Approximate values from a learned model for real and hypothetical materials (not calculations):

## orthorhombic Y2CuTiS5 (Cmc2_1)
ML-DFT-r2SCAN results
Θ_D from the first moment of the phonon DOS: 399 K

## tetragonal V8CO4 (P-4m2)
ML-DFT-r2SCAN results
ρλ product along the best axis: 16.1 ×10⁻¹⁶ Ω m²

## RaMoO3 (C2/m)
ML-r2SCAN+U results
valence-band separation E_v1 − E_v2 within the VBM spin channel: 0.045 eV

## Sr6FeRh (C2/m)
ML-r2SCAN+rVV10 results
logarithmic volume derivative of the magnetic moment: 0.22